Machine-learning estimates, not calculations

| crystal | functional | remark | work of interfacial separation [J/m^2] |
|---|---|---|---|
| P63/mmc TiSe(10-10) on P63/mmc V2AlC(0001) | ML-predicted r2SCAN+rVV10 | - | 3 |
| BaNbO3 (111) on a WSe2 (0001) substrate | ML-predicted r2SCAN+rVV10 | this method failed a lab check: work of separation | 1.46 |
| Im-3m V(100) on I41/amd ZrSiO4(110) | ML-predicted r2SCAN+rVV10 | this method failed a lab check: work of separation | 1.92 |
| NaHoS2 (10-14) on a Sm2O2Se (01-11) substrate | ML-predicted r2SCAN+rVV10 | - | 0.92 |
| GaGeTe (0001) on a LaSeF (0001) substrate | ML-predicted r2SCAN+rVV10 | - | 0.41 |
| Ti3Al (0001) on a K2SO4 (100) substrate | ML-predicted r2SCAN+rVV10 | this method failed a lab check: work of separation | 0.6 |
| Ni3N (0001) on an Ag (100) substrate | ML-predicted r2SCAN+rVV10 | - | 2.95 |
| CaZrO3 (100) on a K2Te (110) substrate | ML-predicted r2SCAN+rVV10 | - | 0.83 |
| Cmcm ScGe2(010) on I41/amd YSi2(101) | ML-predicted r2SCAN+rVV10 | - | 2.04 |
| Ta (111) on a HfW2 (111) substrate | ML-predicted r2SCAN+rVV10 | - | 5.93 |
| PtAl (110) on a cubic C (110) substrate | ML-predicted r2SCAN+rVV10 | this method failed a lab check: work of separation | 3.67 |
| Pbcn Mo2C(101) on P63/mmc Mo2GaC(0001) | ML-predicted r2SCAN+rVV10 | - | 4.92 |